| crystal | symmetry | theory | remark | estimated band gap Eg [eV] |
|---|---|---|---|---|
| NdO2H2Br | P2_1/m, no. 11 | ML-r2SCAN meta-GGA | 4f levels left out | 4.68 |
| Tl4CuTc8Ni3O32 | Pmmm | ML-r2SCAN+U | - | 0.00 |
| VZn2Co3WO11 | Cmcm | ML-r2SCAN+U | - | 1.80 |
| Li3SbO3 | I-43m, no. 217 | ML-r2SCAN meta-GGA | - | 3.61 |